Estimates, from a fitted model

Table. ML-estimated bandgap [eV].
SrLiF3 11.03
H8C2SeS2I2N4 2.99
CaN2O4Si 3.67
Tl6.3Ag2.7SbTe6 0.51
Tl3NbSe4 1.73
BiOBr0.9Cl0.1 2.75
Y2CuV3O12 2.29
K2SnS3 2.84
CdCu2Se4Si 1.93
Rb2KBiCl6 3.28
Ba0.05Ni0.95N2O6 3.74
NaNbCuO4 2.34
Al3Bi(PbO4)3 2.62
Eu0.5Ga2Cd0.5Te4 1.30
GeN3 3.87
Ge0.8Sn0.2O2 4.28
MgMo0.98Te0.02O4 4.91
CdRbS3Sb 2.31
Ge0.22Pb0.78Se 0.32
Sn0.12Ge0.88Sb2Te4 0.39
MgAl2Se4 3.46
NaAg2TeS6 1.93
VCuN2 0.82
LiCdPSe4 [I-4] 2.48